Calculated results with some random noise added

formula  symmetry  case  functional  (+1/+2) CTL below the CBM [eV]
HfO₂  Pca2₁  scandium–vacancy complex (Sc(Hf)–V(O))  approximate HSE  5.93